Estimates for ideal, clean interfaces

1. TaN(112̄0) [P6̄m2] on ScAl₃(111) [Pm3̄m]: estimated r²SCAN+rVV10 interfacial work of separation 3.44 J/m^2